{"compound": "LaTiTaO6", "space_group": "Pna21", "method": "ML-r2SCAN", "hole effective mass m_p* [mₑ]": 4}
{"compound": "C4H10N3O5P", "space_group": "Pm", "method": "ML-r2SCAN", "shear elastic modulus [GPa]": 8}
{"compound": "FrYS2", "space_group": "R-3m", "method": "ML-r2SCAN+rVV10", "shear elastic modulus [GPa]": 28}
{"compound": "KErS2", "space_group": "R-3m", "method": "ML-r2SCAN", "low-frequency dielectric constant": 11}
{"compound": "GeSi4Se4S2", "space_group": "I-4m2", "method": "ML-r2SCAN", "estimated band gap [eV]": 1.7}
{"compound": "YBaN2", "space_group": "P63/mmc", "method": "ML-r2SCAN", "remark": "without LO-TO splitting", "highest optical phonon frequency at Γ [cm^-1]": 800}
{"compound": "LiW3Si6", "space_group": "P4/nmm", "method": "ML-r2SCAN+rVV10", "shear elastic modulus [GPa]": 114}
{"compound": "YCuTe2", "space_group": "P3m1", "system": "Pt-for-Cu substitution (Pt_Cu)", "method": "ML-DD-RSH-CAM", "remark": "further charges may be stable", "E(+/0) - E_VBM [eV]": 0.3}
{"compound": "amorphous Al7Fe40W53", "method": "ML-r2SCAN", "remark": "a learned potential made the glass; the modulus is about 15% above a fully relaxed glass's", "Young's modulus E [GPa]": 185}
{"compound": "Cs3SnSeI5Cl2", "space_group": "Cc", "method": "ML-HSE06", "estimated band gap [eV]": 1.7}
{"compound": "(010)-oriented Ca3UP4 surface", "space_group": "P2/c", "method": "ML-r2SCAN", "ΔE_F* (r2SCAN) [eV]": -1.3}
{"compound": "La5Sc15Cr2Co6As20", "space_group": "P-43m", "method": "ML-r2SCAN", "Drude plasma energy ħΩ_p [eV]": 1.3}